# Machine-learning estimates for real and hypothetical materials (not first-principles results)

| formula | space group | functional | average electron effective mass [mₑ] |
|---|---|---|---|
| monoclinic Na2GeBrCl3 | Cm | ML-r2SCAN+rVV10 | 0.51 |
| monoclinic Ba4FeRe2O12 | C2/m | ML-r2SCAN+U | 1.95 |
| tetragonal Na5Co2S4Br | I4mm | ML-r2SCAN | 8.3 |
| rhombohedral Rb2CdSnCl6 | R3 | ML-r2SCAN+rVV10 | 0.58 |
| orthorhombic Mg2VN3 | Cmc2_1 | ML-r2SCAN | 1.43 |
| triclinic CrFCl | P-1 | ML-r2SCAN+rVV10 | 3.2 |
| orthorhombic MgCu(SeO3)2 | Pmn2_1 | ML-r2SCAN | 9.5 |
| orthorhombic K4Ta2S11 | Cmc2_1 | ML-r2SCAN+rVV10 | 2.28 |